Machine-learning estimates for possibly hypothetical materials:

When TmCuS₂ in #62 is calculated with ML-r2SCAN, the static permittivity is 14.2.
When the (122) surface of TaVCo in Amm2 is calculated with ML-r2SCAN, the surface energy is 2.98 J/m2.
We ran ML-r2SCAN on CaGa₃GeP₂NO₁₁ in #2 and found that its electronic permittivity by r2SCAN is 3.09.
When Cl₄Cr₃Ru in #47 is calculated with ML-r2SCAN, the predicted band gap is 0.00 eV.
When the orthorhombic MoO₃(100)/anti-PbCl2-type Cs₂S(001) interface is calculated with ML-r2SCAN+rVV10 (remark: this method failed a lab check), the work of separation is 0.66 J/m².
We ran ML-r2SCAN+U on CsMnF₃ in #194 and found that its bulk modulus is 50.0 GPa.
When amorphous Fe35Co28Ta23W14 is calculated with ML-r2SCAN (remark: a learned potential made the glass), the density is 12.82 g/cm³.
When CaInTe₂(104) surface in #123 is calculated with ML-r2SCAN, the surface energy is 0.30 J/m2.
When a-GaSiTe (atomic ratio Ga:Si:Te = 7:29:64) is calculated with an ML model of a learned potential, the density is 4.33 g/cm³.
When ScLuS₂(S₂) in #8 is calculated with ML-r2SCAN, the bulk modulus is 64 GPa.
We ran ML-DD-RSH-CAM on the Mg_Ga defect in CsTl₃Ga₄Mo₈O₃₂ in #2 (remark: further charges may be stable) and found that its transition level above valence band (0/-1) is 1.90 eV.
We ran ML-r2SCAN+rVV10 on Au(001) on BaF2(111) (fluorite structure) (remark: this method failed a lab check) and found that its work of separation is 0.46 J/m².